Estimates, from a fitted model

Columns: ML-estimated Debye temperature [K]; ML-estimated melting point [K]; ML-estimated hardness [GPa]
Ir$_{2}$SiV = 329, 1977, 10.5
Eu2Re3Si5 = 300, 1895, 9.3
Ca0.3La1.25Sr0.0725Ba1.3775Cu3O6.4 = 384, 1667, 5.7
lanthanum copper palladium silicide (LaCu$_{0.73}$Pd$_{0.27}$Si$_{3}$) = 412, 1445, 6.7
AsKSe = 174, 757, 1.03
magnesium cadmium iodide (Mg$_{0.96}$Cd$_{0.04}$I$_{2}$) = 154, 878, 0.80
molybdenum arsenide (MoAs) [P6$_{3}$/mmc, No. 194] = 438, 1928, 6.9
AsErSi$_{3}$ = 382, 1381, 7.0